# Output of a DFT surrogate (not first-principles results)

Calculations on GaN (0001) covered by VP4 with ML-r²SCAN with HSE06 band edges (remark: this method failed a lab check) yield a Schottky barrier Φn of 0.6 eV.

Calculations on WSe2 (0001) on a NbRuSb (100) substrate, fit 2 with ML-r²SCAN+rVV10 with HSE06 band edges yield a valence band lineup (WSe2 measured from NbRuSb) of -0.4 eV.

Calculations on HBO2 (space group P4/nnc) with ML-r²SCAN+U yield a static dielectric constant κ of 6.0.

With ML-r²SCAN+rVV10, we obtain for a-W0.16B0.54H0.3 (1.552 g/cc) (remark: a learned potential made the glass) a ΔEf of 0.1 eV/atom.

Calculations on monoclinic Ba2Ir3S6O2 (space group C2/m) with ML-r2SCAN (remark: without LO-TO splitting) yield a highest Γ-point phonon frequency of 723 cm^-1.

With ML-r²SCAN+rVV10, we obtain for Mg14Si8Ni14Po (space group R-3m) a G of 58 GPa.

With ML-r2SCAN, we obtain for triclinic Na2CaBeN2 (space group P-1) (at a temperature of 300 K) a monoisotopic lattice thermal conductivity of 5 W/m·K.

With ML-r2SCAN, we obtain for crystalline Zn3Ta in contact with Al2O3, with 2 O/nm² at the interface (remark: a learned potential made the glass; this method failed a lab check) a gate electrode EWF of 4.2 eV.

Calculations on a neutral N vacancy in K4SrZr3N6 (space group R-3m) (N-rich) with ML-r2SCAN yield a defect formation energy of 3.1 eV.

Calculations on orthorhombic CaLaLiTeS2 (space group Cmcm) with ML-r²SCAN+rVV10 yield an electron effective mass of 0.7 m₀.

Calculations on Ba2Rh4AlSi3 (space group P-4m2) with ML-r2SCAN yield a G of 39 GPa.

With ML-r²SCAN+U, we obtain for Ba3Ta3ZnAsO14 (space group P21/c) (at 300 K) a monoisotopic lattice thermal conductivity of 1.8 W/m·K.

With ML-r²SCAN+rVV10, we obtain for a-Ga0.12Ge0.88 (remark: a learned potential made the glass) a Young's modulus of 81 GPa.

Calculations on triclinic MgSnF6 (space group P-1) with ML-DD-RSH-CAM with spin-orbit coupling yield a predicted electronic band gap of 11.2 eV.

Calculations on Ti3Mn2N (space group P4/nmm) with ML-r2SCAN yield a formation energy of -0.8 eV/atom.

With ML-r²SCAN with HSE06 band edges, we obtain for an Ag(Cu) center in triclinic Dy2In2CuAg2AuSe8 (space group P-1) (at the chemical potential limit most favorable to the defect) (remark: further charges may be stable) a formation energy with the Fermi level at midgap of 0.1 eV.